Estimates from a network trained on simulations for real and hypothetical materials (not first-principles results).

Calculations on BiO(NO3) (space group P-3m1, trigonal) with ML-HSE06 yield a predicted band gap E_g of 3.7 eV.
With ML-GW (G₀W₀@r²SCAN), we obtain for Ba2CaNbBO7 (space group P2_1/c, monoclinic) a predicted band gap E_g of 5.3 eV.
With ML-HSE06, we obtain for KAs3O7 (space group C2/m) a predicted band gap E_g of 4.8 eV.
Calculations on PmAlO3 (space group P6_3/mmc, hexagonal) with ML-HSE06 with spin-orbit coupling (remark: 4f levels left out) yield a predicted band gap E_g of 5.0 eV.